Approximate values from a learned model for materials that may not exist (not calculations):

melt-quenched amorphous Hf0.73Y0.18N0.09 (ρ = 2.611 g/cm³) was studied in ML-DFT (r2SCAN) (remark: a learned potential made the glass), where its static dielectric constant ε_0 equals 17.